ML-r²SCAN predicts that the In–Zr antisite pair in tetragonal Zr12IrIn3 (P4/mmm, #123) (charge: 0) has a site-exchange energy for two neighboring atoms of 0.49 eV.
ML-r2SCAN+rVV10 gives triclinic RaCaAg2P2 (P1, #1) (remark: without LO-TO splitting) a top zone-centre optical mode of 278 cm⁻¹.
ML-r²SCAN predicts that the a-SiO2/CuSc interface (remark: a learned potential made the glass; this method failed a lab check) has an effective work function of 3.36 eV.
ML-r²SCAN predicts that amorphous Si88Ti9Al3 oxide (remark: a learned potential made the glass) has an estimated band gap including tail states of 3.86 eV.
ML-r²SCAN gives cubic Rh17S15(110) (Pm-3m, #221) a surface energy γ of 1.29 J/m^2.
ML-r2SCAN+rVV10 with HSE06 band edges predicts that P63/mmc Pt2B(10-10) on a Fdd2 Sr3P4(010) substrate (remark: this method failed a lab check) has a Schottky barrier to the conduction band of 0.76 eV.
ML-r2SCAN+rVV10 predicts that monoclinic YAlS3(101) (Pm, #6) has a surface energy γ of 0.62 J/m^2.
an ML model of a dielectric-dependent hybrid+SOC predicts that the BiGaO3/K0.5Na0.5NbO3 heterojunction, strained to CaZrO3 (001) (remark: this method failed a lab check) has a ΔEc (K0.5Na0.5NbO3 relative to BiGaO3) of -0.76 eV.
ML-r²SCAN gives monoclinic ZrAsO4 (Cm, #8) (remark: without LO-TO splitting) a top zone-centre optical mode of 927 cm⁻¹.
ML-DD-RSH-CAM gives Br vacancy in Cs4H2IBr (C2) (remark: further charges may be stable) a (0/-) level relative to the valence band maximum of 5.12 eV.
ML-r²SCAN gives trigonal SrLaTi4Ni4 (P3m1, #156) a bulk elastic modulus of 77 GPa.
ML-r²SCAN gives In6TeO12 (R-3) an orientation-averaged linear expansion coefficient α(300 K) of 7.0 ppm/°C.
ML-r2SCAN+rVV10 with HSE06 band edges predicts that C2/m Ni3Sn4(001) on a P63mc AlN(10-10) substrate (remark: this method failed a lab check) has a Schottky barrier to the conduction band of 2.95 eV.
ML-HSE06+SOC gives the GaAs/In0.3125Al0.6875P heterojunction, strained to InP (110) (remark: this method failed a lab check) a ΔEc (In0.3125Al0.6875P relative to GaAs) of 0.49 eV.
ML-r2SCAN+rVV10 predicts that Y5SiSbTe3 (C2/m) has a formation energy of -1.52 eV/atom.
ML-r2SCAN+U gives triclinic Li8MgCr2CoO12 (P-1, #2) a hole effective mass of 5.7 m₀.